film of P6/mmm YB₂ (112̄0) on R3̄c RhF₃ (101̄4) by ML-r²SCAN+rVV10 (remark: this method failed a lab check) → work of separation 4.56 J/m²
Pm-3m MgAu(110) on I-4 Cu2ZnSnSe4(100) by ML-r²SCAN+rVV10 (remark: this method failed a lab check) → work of separation 1.18 J/m²
F-43m CdTe(100) on P4/nmm SnO(001) by ML-r²SCAN+rVV10 (remark: this method failed a lab check) → work of separation 0.24 J/m²
film of Pnma CaSnO₃ (001) on I4₁/amd In₂S₃ (001) by ML-r²SCAN+rVV10 (remark: this method failed a lab check) → work of separation 0.99 J/m²
film of Fm3̄m SrF₂ (111) on Fm3̄m GeTe (110) by ML-r²SCAN+rVV10 (remark: this method failed a lab check) → work of separation 0.25 J/m²
R-3m PtTe(0001) on R-3m RbDyS2(11-20) by ML-r²SCAN+rVV10 (remark: this method failed a lab check) → work of separation 0.38 J/m²
film of Fd3̄m C (110) on P2₁/m Ta₂Se₃ (101̄) by ML-r²SCAN+rVV10 (remark: this method failed a lab check) → work of separation 0.86 J/m²
P63mc ZnS(10-10) [4H polytype] on I4/mmm Ba2ZrS4(001) by ML-r²SCAN+rVV10 (remark: this method failed a lab check) → work of separation 0.68 J/m²
film of P6̄2m TaN (101̄0) on I4₁/amd HfSiO₄ (100) by ML-r²SCAN+rVV10 (remark: this method failed a lab check) → work of separation 2.20 J/m²
Ccce AuSn4(001) on R-3 Zn2SiO4(21-31) by ML-r²SCAN+rVV10 (remark: this method failed a lab check) → work of separation 0.95 J/m²
I41/a CaMoO4(001) on I-43d Sc4C3(100) by ML-r²SCAN+rVV10 (remark: this method failed a lab check) → work of separation 1.67 J/m²
film of Im3̄m Ta (110) on P6̄2m SrP (101̄0) by ML-r²SCAN+rVV10 (remark: this method failed a lab check) → work of separation 2.42 J/m²
film of P6₃/mmc Pm (0001) on I4̄2d CuBS₂ (103) by ML-r²SCAN+rVV10 (remark: this method failed a lab check) → work of separation 2.54 J/m²
film of I4₁/amd Sn (101) on F4̄3m InP (110) by ML-r²SCAN+rVV10 (remark: this method failed a lab check) → work of separation 0.83 J/m²
film of I4/mmm Pa (110) on I4₁/amd TbVO₄ (110) by ML-r²SCAN+rVV10 (remark: this method failed a lab check) → work of separation 2.08 J/m²
film of F4̄3m ZnTe (100) on P4/nmm BaZrN₂ (001), coincidence cell 2 by ML-r²SCAN+rVV10 (remark: this method failed a lab check) → work of separation 1.02 J/m²
film of Pnma MoO₃ (100) on Fm3̄m NaCl (100), coincidence cell 2 by ML-r²SCAN+rVV10 (remark: this method failed a lab check) → work of separation 0.19 J/m²
Fm-3m Li2Te(111) on P4/nmm ThOTe(001) by ML-r²SCAN+rVV10 (remark: this method failed a lab check) → work of separation 0.31 J/m²
P63/mcm Y5Si3(0001) on P63/mcm Nb5N6(0001) by ML-r²SCAN+rVV10 (remark: this method failed a lab check) → work of separation 3.04 J/m²
film of R3̄c Ti₂O₃ (0001) on R3̄m BaNiF₆ (112̄0) by ML-r²SCAN+rVV10 (remark: this method failed a lab check) → work of separation 4.02 J/m²
Fm-3m BaO(100) on Pna21 BiInO3(010), fit 2 by ML-r²SCAN+rVV10 (remark: this method failed a lab check) → work of separation 0.92 J/m²
film of P3̄m1 MgCl₂ (0001) on I4/mcm KInTe₂ (100) by ML-r²SCAN+rVV10 (remark: this method failed a lab check) → work of separation 0.13 J/m²
film of P4/nmm NaMgAs (101) on P6₃/mmc Tl (0001), coincidence cell 3 by ML-r²SCAN+rVV10 (remark: this method failed a lab check) → work of separation 0.67 J/m²
Pm-3m Ca3PN(110) on Fm-3m Na2O(110) by ML-r²SCAN+rVV10 (remark: this method failed a lab check) → work of separation 1.02 J/m²
Pm-3m YbHg(110) on I-42d ZnGeAs2(110) by ML-r²SCAN+rVV10 (remark: this method failed a lab check) → work of separation 1.79 J/m²
film of Fm3̄m Rh (110) on R3̄m Th₃N₄ (0001) by ML-r²SCAN+rVV10 (remark: this method failed a lab check) → work of separation 2.61 J/m²
Pnma PtSi(011) on C2/c Bi2Se3O10(100) by ML-r²SCAN+rVV10 (remark: this method failed a lab check) → work of separation 1.46 J/m²
film of Cmcm Nb₂B₃ (010) on P6̄m2 TaN (101̄0), coincidence cell 2 by ML-r²SCAN+rVV10 (remark: this method failed a lab check) → work of separation 3.53 J/m²
film of Pnma Pd₃B (001) on Pnma SrHfO₃ (001) by ML-r²SCAN+rVV10 (remark: this method failed a lab check) → work of separation 1.63 J/m²
film of R3̄m RbHoO₂ (0001) on Pnma YF₃ (010) by ML-r²SCAN+rVV10 (remark: this method failed a lab check) → work of separation 0.20 J/m²
film of P4̄2₁c Pd₄S (001) on Fm3̄m Rb₂SnCl₆ (100) by ML-r²SCAN+rVV10 (remark: this method failed a lab check) → work of separation 0.58 J/m²
film of C2/m Gd₃BiO₃ (100) on Cmcm CsCuO (110) by ML-r²SCAN+rVV10 (remark: this method failed a lab check) → work of separation 0.69 J/m²